Learned estimates of DFT results for materials that may not exist (not simulated directly).

We ran ML-r²SCAN on AgPtCa6 (Amm2) and found that its ħω_p is 3.1 eV.

When the (2-1-12) surface plane of RuRh2Te6 (P-31m) is calculated with ML-r²SCAN+rVV10, the workfunction is 5.0 eV.

We ran ML-r²SCAN on Ni2V (P6222) and found that its orientation-averaged linear expansion coefficient α(300 K) is 10 ×10⁻⁶ K⁻¹.

When the Se_V defect in V6KSe8 (P1) (optimal growth conditions for forming the defect) is calculated with ML-r²SCAN+rVV10 with HSE06 band edges (remark: further charges may be stable), the defect formation energy E^f for a mid-gap Fermi level is 2.0 eV.

We ran ML-r²SCAN on the (001) surface plane of VCs3Se4 (Pnma) and found that its IP is 4.1 eV.

When monolayer SnS2 on ZrSiSe is calculated with ML-r²SCAN+rVV10 with HSE06 band edges (remark: this method failed a lab check), the Schottky barrier to the conduction band is 0.3 eV.

When N18S16Ge (C2/c) is calculated with ML-r²SCAN+rVV10, the effective mass of electrons is 5 m_0.

We ran ML-r²SCAN+rVV10 on orthorhombic TlF3 (010) deposited on cubic BaSnO3 (110) (remark: this method failed a lab check) and found that its work of separation W_sep is 2.0 J/m2.